Calculated results with some random noise added

zinc-blende GaAs (space group F-43m), nearest-neighbor pair of Si at a Ga site and Cu on the Ga site by approximate HSE06 => binding energy with pair and constituents neutral 1.96 eV
orthorhombic Si2N2O, B occupying one Si site directly beside B substituting for Si by approximate HSE06 (remark: the host may rearrange around B_Si–B_Si(0)) => binding energy of the neutral pair 1.46 eV
silicon, Al on Si's site next to interstitial Na by approximate HSE06 => binding energy when E_F lies at the valence band's top 0.8 eV
monoclinic ZrO2, V_O vacancy beside germanium on the zirconium site by approximate HSE06 => complex binding energy, Ge_Zr(-2) + v_O(0) → Ge_Zr–v_O(-2) 1.03 eV
α-Al2O3 (space group R-3c), C on the O sublattice directly beside the Zr_Al substitutional defect by approximate HSE06 => energy released by the reaction C_O(-2) + Zr_Al(+1) → C_O–Zr_Al(-1) 2.21 eV
monoclinic HfO2, zirconium in place of one hafnium atom beside zirconium replacing a hafnium atom by approximate HSE06 => stabilization energy of the pair in Zr_Hf(0) + Zr_Hf(0) → Zr_Hf–Zr_Hf(0) 0.04 eV
HfZrO4 (space group Pc), Ti on the Hf site beside substitutional Sr on the Hf sublattice, an ordered alloy by approximate HSE06 => pair binding energy (Sr_Hf(-2) + Ti_Hf(-1) → Sr_Hf–Ti_Hf(-3)) 0.08 eV
bixbyite In2O3, nearest-neighbour configuration of one Zr atom in place of a host In atom and substitutional Zn on the In site by approximate HSE06 (remark: the host may rearrange around Zn_In(+1)) => binding energy (attraction positive) for Zn_In(+1) + Zr_In(+1) → Zn_In–Zr_In(+2) -0.24 eV
quartz (SiO2) (space group P3221), Hf on the Si site paired with a F interstitial by approximate HSE06 (remark: Hf_Si–F_i can rearrange into a lower defect; F_i can rearrange into a lower defect) => stabilization energy of the pair in Hf_Si(0) + F_i(-1) → Hf_Si–F_i(-1) 1.38 eV
zinc-blende AlAs (space group F-43m), substitutional O on the As sublattice beside O at an As site by approximate HSE06 (remark: the host may rearrange around O_As–O_As(0)) => charge-conserving binding energy for O_As(0) + O_As(0) → O_As–O_As(0) 1.63 eV
4H-silicon carbide (space group #186), vanadium replacing Si neighboring B replacing C by approximate HSE06 hybrid DFT => pair binding energy (E$_F$ = E$_v$ + E$_g$/2, positive means attraction) 0.77 eV
rutile GeO2, Si at a site normally held by Ge and Ga occupying one Ge site on neighbouring sites by approximate HSE06 => E_B (neutral) -0.16 eV